Estimates for ideal, clean interfaces

Pt2Si (112)/SrF2 (111) interface
functional: ML-estimated r2SCAN+rVV10
remark: this method failed a lab check: work of separation
separation work: 0.44 J/m²